Estimated by a model fitted to DFT

| crystal | symmetry | case | method | result |
|---|---|---|---|---|
| wurtzite GaN | P63mc | nearest-neighbor pair of an extra, interstitial Na atom and Sc in place of one Ga atom | ML-predicted HSE06 | fixed-charge binding energy for Sc_Ga(0) + Na_i(+1) → Sc_Ga–Na_i(+1) 0.11 eV |
| quartz-type GeO2 | - | Al_Ge-Ni_Ge complex | surrogate HSE06 | fixed-charge binding energy for Al_Ge(-1) + Ni_Ge(-2) → Al_Ge–Ni_Ge(-3) -1.31 eV |
| zinc-blende GaAs | - | Sc_Ga-Si_As pair | surrogate HSE06 | binding energy, neutral complex from neutral partners 0.04 eV |
| polar orthorhombic HfO2 | - | Li on Hf's site next to Mo on Hf's site | surrogate HSE06 | binding energy (positive if they attract) (Fermi level at the conduction band's bottom) -1.74 eV |
| bixbyite In2O3 | - | substitutional Sn on the In site adjacent to B on the In sublattice | ML-estimated HSE06 | reaction energy gain for B_In(0) + Sn_In(+1) → B_In–Sn_In(+1) 0.07 eV |
| SiGe, ordered as zinc blende (the real alloy is random) | - | vacant Ge site beside a Sn atom occupying a Ge site | ML-estimated HSE06 | binding energy, neutral complex from neutral partners 0.46 eV |
| monoclinic ZrO2 | - | Sc replacing a Zr atom paired with an O interstitial | ML-estimated HSE06 | energy released by the reaction Sc_Zr(-1) + O_i(+1) → Sc_Zr–O_i(0) 0.54 eV |
| wurtzite AlN | P63mc | substitutional gallium on the aluminum sublattice paired with tin at an aluminum site | ML-estimated HSE06 | binding energy (positive if they attract) (between neutral defects) 0.01 eV |
| Hf0.5Zr0.5O2 in hafnia's polar orthorhombic form, with Hf and Zr in alternate (001) planes | - | substitutional Y on the Zr site adjacent to an interstitial N atom | ML-predicted HSE06 | fixed-charge binding energy for Y_Zr(0) + N_i(+3) → Y_Zr–N_i(+3) 0.86 eV |
| zinc-blende InP | - | substitutional Cu on the In sublattice next to substitutional Fe on the In sublattice | estimated HSE06 | binding energy for all-neutral constituents 0.22 eV |
| α-quartz SiO2 | - | one F atom in an interstitial position paired with Re substituting for Si at nearest-neighbour distance | ML-estimated HSE06 | binding energy of the complex formed via Re_Si(+1) + F_i(-1) → Re_Si–F_i(0) 1.92 eV |
| 2H-MoS2 | P63/mmc | Mg on Mo's site next to interstitial C | surrogate HSE06 | energy gain upon Mg_Mo(-1) + C_i(+2) → Mg_Mo–C_i(+1) 2.32 eV |
| β-Ga2O3 | - | Lu on the Ga sublattice immediately neighbouring one Ag atom in place of a host Ga atom | ML-HSE06 | binding energy for all-neutral constituents 0.15 eV |
| zinc-blende GaSb | - | Cl on Sb's site next to interstitial Ga | ML-predicted HSE06 | binding energy in the neutral charge state 1.18 eV |
| Si2N2O | Cmc21 | nearest-neighbour pair of Si occupying one O site and a single Fe atom replacing Si | ML-predicted HSE06 | E_B (neutral) 3.29 eV |
| β-Si3N4 | P63/m | Mg on Si's site next to P on N's site | ML-HSE06 | charge-conserving binding energy for Mg_Si(-1) + P_N(+1) → Mg_Si–P_N(0) 2.55 eV |